Estimated by a model fitted to DFT

crystal, symmetry, system, theory, remark, result
rhombohedral LaAlO3, R-3c, nearest-neighbour pair of the K interstitial and Sn occupying one Al site, estimated HSE06, shallow levels aren't counted, ε(+2/+1) measured down from the conduction band edge 0.56 eV
"zircon, ZrSiO4", -, substitutional Ta on the Zr site paired with a single B atom replacing Zr at nearest-neighbour distance, estimated HSE06, -, binding energy for B_Zr(+1) + Ta_Zr(+1) → B_Zr–Ta_Zr(+2) -0.06 eV
3C-silicon carbide, -, vanadium in an interstitial position adjacent to P at the Si position, estimated HSE06, shallow levels aren't counted, (2+/+) level relative to the valence band maximum 1.33 eV
Si, -, "interstitial Sc in the +1 charge state, diamond-cubic", ML-estimated HSE06, -, long-range migration barrier 1.71 eV
monoclinic ZrO2, -, C on O's site next to Cd on Zr's site, estimated HSE06, -, "binding energy, neutral complex from neutral partners 5.49 eV"
2H-WSe2, P63/mmc, one La atom in place of a host W atom in the first coordination shell of Sn on the W sublattice, ML-predicted HSE06, -, fixed-charge binding energy for La_W(0) + Sn_W(0) → La_W–Sn_W(0) 0.65 eV
α-Al2O3, -, "complex of Sn replacing an Al atom and an extra, interstitial Na atom", surrogate HSE06, -, binding energy (attraction positive) for Sn_Al(-1) + Na_i(+1) → Sn_Al–Na_i(0) 0.85 eV
monoclinic HfO2, P21/c, "Ti on Hf's site next to interstitial vanadium (V, which isn't a vacancy)", ML-HSE, -, association energy (positive if bound) for (Ti_Hf–vanadiumᵢ)⁺ formed from Ti_Hf⁰ + vanadiumᵢ⁺ 0.76 eV